Surrogate-model predictions

Crystal & Space group & Case & Functional & Remark & Result \\
\hline
monoclinic HfO$_{2}$ & P2$_{1}$/c & defect pair of a Fe interstitial defect and Sn at the Hf position & ML-estimated HSE06 & shallow levels aren't counted & transition level (0/2-) above E$_{v}$ 4.46 eV \\
wurtzite GaN & P6$_{3}$mc & defect pair of a Be interstitial defect and W at the Ga position & ML-estimated HSE06 & shallow levels aren't counted & triple donor level (3+/2+) above E$_{v}$ 1.64 eV \\
4H-SiC & - & defect pair of Mg at the Si position and In at the Si position & ML-predicted HSE06 & shallow levels aren't counted & donor level (+/0) above E$_{v}$ 0.09 eV \\
α-Al$_{2}$O$_{3}$ & R-3c & defect pair of Na at the Al position and C at the O position & estimated HSE06 & shallow levels aren't counted & transition level (3-/4-) above E$_{v}$ 5.51 eV \\